Output of a DFT surrogate for known or invented materials (not simulated directly)

## Ta2CBi in P63/mmc
ML-r²SCAN results
shear modulus: 54 GPa